Surrogate-model predictions

surrogate r²SCAN+rVV10 gives P63/mmc Be(0001) on Fm-3m Rb2O(100) (remark: this method failed a lab check: work of separation) an ideal work of separation of 0.63 J m⁻².
surrogate r²SCAN+rVV10 predicts that WSi-ended W5Si3(110) covered by K(110) (remark: this method has passed no lab check, and failed one on pairs that react) has an ideal work of separation of 1.08 J m⁻².
surrogate r²SCAN+rVV10 predicts that a marcasite-type NiSb2(010)/tetragonal TaO2(110) stack has an ideal work of separation of 0.86 J m⁻².
surrogate r²SCAN+rVV10 predicts that a tetragonal TaMoN(001)/CsCl-type TiTc(100) stack has an ideal work of separation of 5.03 J m⁻².
surrogate r²SCAN+rVV10 predicts that a hexagonal YSi2(10-11)/body-centered cubic K(100) stack has an ideal work of separation of 0.75 J m⁻².
surrogate r²SCAN+rVV10 gives BaWO4(001) covered by Li(110) (remark: this method failed a lab check: a work of adhesion's change between two substrates) an ideal work of separation of 0.88 J m⁻².
surrogate r²SCAN+rVV10 predicts that zinc blende-structured BN(110) covered by Al(001) (remark: this method failed its lab check) has an ideal work of separation of 1.18 J m⁻².
surrogate r²SCAN+rVV10 gives a cubic Ca(100)/TaN(11-20) [P-62m] stack an ideal work of separation of 2.5 J m⁻².
surrogate r²SCAN+rVV10 predicts that an ilmenite-type CaSnO3(0001)/cubic Rb2Se(111) stack has an ideal work of separation of 1 J m⁻².
surrogate r²SCAN+rVV10 gives a cubic ScSe(100)/hexagonal Ta3AlC2(0001) stack an ideal work of separation of 2.12 J m⁻².
surrogate r²SCAN+rVV10 predicts that P6/mmm ZrB2(10-11) on I-42m Zr3GeO8(101) (remark: this method failed a lab check: work of separation) has an ideal work of separation of 1.86 J m⁻².
surrogate r²SCAN+rVV10 gives Fm-3m Al(111) on P63/mmc MnSb(10-11) an ideal work of separation of 1.85 J m⁻².